Machine-learning estimates for materials that may not exist

compound & theory & remark & result \\
\hline
interface of SrSnO$_{3}$ with SrZrO$_{3}$ (substrate: PbSnO$_{3}$(001)) & an ML model of a dielectric-dependent hybrid+SOC & this method failed a lab check & CBO (SrZrO$_{3}$ − SrSnO$_{3}$) 1.83 eV \\
β-AlIn0.5Ga0.5O3/β-AlIn0.25Ga0.75O3 on β-Ga2O3(010) & an ML model of a dielectric-dependent hybrid+SOC & this method failed a lab check & CBO (β-AlIn$_{0.25}$Ga$_{0.75}$O$_{3}$ − β-AlIn$_{0.5}$Ga$_{0.5}$O$_{3}$) 0.60 eV \\
interface of Sr$_{0.5}$Ca$_{0.5}$SnO$_{3}$ with BiAlO$_{3}$ (substrate: LaInO$_{3}$(001)) & an ML model of a dielectric-dependent hybrid+SOC & this method failed a lab check & CBO (BiAlO$_{3}$ − Sr$_{0.5}$Ca$_{0.5}$SnO$_{3}$) -0.48 eV \\
β-Al0.75Ga1.25O3/β-Al1.25Ga0.75O3 on β-Al1.5In0.25Ga0.25O3(001) & an ML model of a dielectric-dependent hybrid+SOC & this method failed a lab check & CBO (β-Al$_{1.25}$Ga$_{0.75}$O$_{3}$ − β-Al$_{0.75}$Ga$_{1.25}$O$_{3}$) 0.49 eV \\
interface of La$_{0.5}$Bi$_{0.5}$ScO$_{3}$ with Sr$_{0.5}$Ca$_{0.5}$Zr$_{0.75}$Ti$_{0.25}$O$_{3}$ (substrate: LaSc$_{0.25}$In$_{0.75}$O$_{3}$(001)) & an ML model of a dielectric-dependent hybrid+SOC & this method failed a lab check & CBO (Sr$_{0.5}$Ca$_{0.5}$Zr$_{0.75}$Ti$_{0.25}$O$_{3}$ − La$_{0.5}$Bi$_{0.5}$ScO$_{3}$) -0.11 eV \\
interface of KTaO$_{3}$ with BaSn$_{0.5}$Ti$_{0.5}$O$_{3}$ (substrate: PbHf$_{0.75}$Sn$_{0.25}$O$_{3}$(001)) & an ML model of a dielectric-dependent hybrid+SOC & this method failed a lab check & CBO (BaSn$_{0.5}$Ti$_{0.5}$O$_{3}$ − KTaO$_{3}$) 0.88 eV \\
interface of KTa$_{0.5}$Sb$_{0.5}$O$_{3}$ with Ba$_{0.5}$Pb$_{0.5}$SnO$_{3}$ (substrate: PrScO$_{3}$(001)) & an ML model of a dielectric-dependent hybrid+SOC & this method failed a lab check & CBO (Ba$_{0.5}$Pb$_{0.5}$SnO$_{3}$ − KTa$_{0.5}$Sb$_{0.5}$O$_{3}$) -1.14 eV \\
interface of β-Al$_{0.25}$In$_{0.5}$Ga$_{1.25}$O$_{3}$ with β-Al$_{1.25}$In$_{0.5}$Ga$_{0.25}$O$_{3}$ (substrate: β-AlGaO$_{3}$(010)) & an ML model of a dielectric-dependent hybrid+SOC & this method failed a lab check & CBO (β-Al$_{1.25}$In$_{0.5}$Ga$_{0.25}$O$_{3}$ − β-Al$_{0.25}$In$_{0.5}$Ga$_{1.25}$O$_{3}$) 0.74 eV \\
interface of PbTiO$_{3}$ with YAl$_{0.5}$Sc$_{0.5}$O$_{3}$ (substrate: CaTiO$_{3}$(001)) & an ML model of a dielectric-dependent hybrid+SOC & this method failed a lab check & CBO (YAl$_{0.5}$Sc$_{0.5}$O$_{3}$ − PbTiO$_{3}$) 3.26 eV \\
interface of β-Al$_{1.25}$In$_{0.25}$Ga$_{0.5}$O$_{3}$ with β-(Al$_{0.125}$Ga$_{0.875}$)$_{2}$O$_{3}$ (substrate: β-AlIn$_{0.5}$Ga$_{0.5}$O$_{3}$(001)) & an ML model of a dielectric-dependent hybrid+SOC & this method failed a lab check & CBO (β-Al$_{0.25}$Ga$_{1.75}$O$_{3}$ − β-Al$_{1.25}$In$_{0.25}$Ga$_{0.5}$O$_{3}$) -0.47 eV \\
interface of β-Al$_{1.25}$In$_{0.25}$Ga$_{0.5}$O$_{3}$ with β-Al$_{1.25}$In$_{0.5}$Ga$_{0.25}$O$_{3}$ (substrate: β-Ga$_{2}$O$_{3}$(010)) & an ML model of a dielectric-dependent hybrid+SOC & this method failed a lab check & CBO (β-Al$_{1.25}$In$_{0.5}$Ga$_{0.25}$O$_{3}$ − β-Al$_{1.25}$In$_{0.25}$Ga$_{0.5}$O$_{3}$) -0.35 eV \\
CaSnO3/NaSbO3 on Ba0.5Pb0.5TiO3(001) & an ML model of a dielectric-dependent hybrid+SOC & this method failed a lab check & CBO (NaSbO$_{3}$ − CaSnO$_{3}$) -1.97 eV \\
interface of β-(Al$_{0.625}$Ga$_{0.375}$)$_{2}$O$_{3}$ with β-Al$_{0.25}$In$_{0.25}$Ga$_{1.5}$O$_{3}$ (substrate: β-Al$_{1.25}$In$_{0.25}$Ga$_{0.5}$O$_{3}$(001)) & an ML model of a dielectric-dependent hybrid+SOC & this method failed a lab check & CBO (β-Al$_{0.25}$In$_{0.25}$Ga$_{1.5}$O$_{3}$ − β-Al$_{1.25}$Ga$_{0.75}$O$_{3}$) -1.17 eV \\
interface of PbZr$_{0.5}$Ti$_{0.5}$O$_{3}$ with LaAl$_{0.5}$Sc$_{0.5}$O$_{3}$ (substrate: La$_{0.5}$Y$_{0.5}$Ga$_{0.25}$Sc$_{0.75}$O$_{3}$(001)) & an ML model of a dielectric-dependent hybrid+SOC & this method failed a lab check & CBO (LaAl$_{0.5}$Sc$_{0.5}$O$_{3}$ − PbZr$_{0.5}$Ti$_{0.5}$O$_{3}$) 2.22 eV \\
interface of SrSnO$_{3}$ with CaZrO$_{3}$ (substrate: LaInO$_{3}$(001)) & an ML model of a dielectric-dependent hybrid+SOC & this method failed a lab check & CBO (CaZrO$_{3}$ − SrSnO$_{3}$) 2.18 eV \\
interface of β-(Sc$_{0.625}$Ga$_{0.375}$)$_{2}$O$_{3}$ with β-Al$_{0.25}$In$_{0.25}$Ga$_{1.5}$O$_{3}$ (substrate: β-Al$_{1.25}$In$_{0.25}$Ga$_{0.5}$O$_{3}$(010)) & an ML model of a dielectric-dependent hybrid+SOC & this method failed a lab check & CBO (β-Al$_{0.25}$In$_{0.25}$Ga$_{1.5}$O$_{3}$ − β-Sc$_{1.25}$Ga$_{0.75}$O$_{3}$) -1.46 eV \\
interface of β-AlGaO$_{3}$ with β-Al$_{0.25}$In$_{0.5}$Ga$_{1.25}$O$_{3}$ (substrate: β-Ga$_{2}$O$_{3}$(−201)) & an ML model of a dielectric-dependent hybrid+SOC & this method failed a lab check & CBO (β-Al$_{0.25}$In$_{0.5}$Ga$_{1.25}$O$_{3}$ − β-AlGaO$_{3}$) -0.89 eV \\
La0.5Y0.5Al0.75Sc0.25O3/SrSnO3 on La0.5Bi0.5ScO3(001) & an ML model of a dielectric-dependent hybrid+SOC & this method failed a lab check & CBO (SrSnO$_{3}$ − La$_{0.5}$Y$_{0.5}$Al$_{0.75}$Sc$_{0.25}$O$_{3}$) -2.82 eV \\
interface of β-Al$_{1.25}$In$_{0.25}$Ga$_{0.5}$O$_{3}$ with β-Al$_{0.25}$In$_{0.5}$Ga$_{1.25}$O$_{3}$ (substrate: β-Ga$_{2}$O$_{3}$(010)) & an ML model of a dielectric-dependent hybrid+SOC & this method failed a lab check & CBO (β-Al$_{0.25}$In$_{0.5}$Ga$_{1.25}$O$_{3}$ − β-Al$_{1.25}$In$_{0.25}$Ga$_{0.5}$O$_{3}$) -1.05 eV \\
interface of β-(Al$_{0.75}$Ga$_{0.25}$)$_{2}$O$_{3}$ with β-(In$_{0.125}$Ga$_{0.875}$)$_{2}$O$_{3}$ (substrate: β-In$_{0.25}$Ga$_{1.75}$O$_{3}$(010)) & an ML model of a dielectric-dependent hybrid+SOC & this method failed a lab check & CBO (β-In$_{0.25}$Ga$_{1.75}$O$_{3}$ − β-Al$_{1.5}$Ga$_{0.5}$O$_{3}$) -1.58 eV \\
interface of PbSn$_{0.5}$Ti$_{0.5}$O$_{3}$ with Ba$_{0.5}$Pb$_{0.5}$Sn$_{0.25}$Ti$_{0.75}$O$_{3}$ (substrate: Ba$_{0.5}$Sr$_{0.5}$TiO$_{3}$(001)) & an ML model of a dielectric-dependent hybrid+SOC & this method failed a lab check & CBO (Ba$_{0.5}$Pb$_{0.5}$Sn$_{0.25}$Ti$_{0.75}$O$_{3}$ − PbSn$_{0.5}$Ti$_{0.5}$O$_{3}$) -0.52 eV \\
interface of PbSnO$_{3}$ with LaScO$_{3}$ (substrate: LaInO$_{3}$(001)) & an ML model of a dielectric-dependent hybrid+SOC & this method failed a lab check & CBO (LaScO$_{3}$ − PbSnO$_{3}$) 2.61 eV \\
interface of β-Al$_{0.75}$In$_{0.25}$GaO$_{3}$ with β-Al$_{1.5}$In$_{0.25}$Ga$_{0.25}$O$_{3}$ (substrate: β-Al$_{1.25}$Ga$_{0.75}$O$_{3}$(001)) & an ML model of a dielectric-dependent hybrid+SOC & this method failed a lab check & CBO (β-Al$_{1.5}$In$_{0.25}$Ga$_{0.25}$O$_{3}$ − β-Al$_{0.75}$In$_{0.25}$GaO$_{3}$) 0.48 eV \\
interface of La$_{0.5}$Bi$_{0.5}$Sc$_{0.25}$Lu$_{0.75}$O$_{3}$ with Ba$_{0.5}$Ca$_{0.5}$Zr$_{0.25}$Hf$_{0.75}$O$_{3}$ (substrate: KNbO$_{3}$(001)) & an ML model of a dielectric-dependent hybrid+SOC & this method failed a lab check & CBO (Ba$_{0.5}$Ca$_{0.5}$Zr$_{0.25}$Hf$_{0.75}$O$_{3}$ − La$_{0.5}$Bi$_{0.5}$Sc$_{0.25}$Lu$_{0.75}$O$_{3}$) 0.52 eV \\